| compound | symmetry | theory | onset of direct absorption at 1 per μm [eV] |
|---|---|---|---|
| VH6C4Br3N3F4 | I-42d | ML-r2SCAN+rVV10 shifted to the HSE06 gap | 3.75 |
| rhombohedral HgPbI$_{2}$ | R3m, No. 160 | ML-r2SCAN+rVV10 shifted to the HSE06 gap | 2.53 |
| monoclinic Sn$_{2}$Rh$_{2}$NbV | Pm, No. 6 | ML-r2SCAN shifted to the HSE06 gap | 1.44 |
| triclinic C$_{7}$H$_{5}$BrN$_{2}$S | P$\bar{1}$, No. 2 | ML-r2SCAN+rVV10 shifted to the HSE06 gap | 3.56 |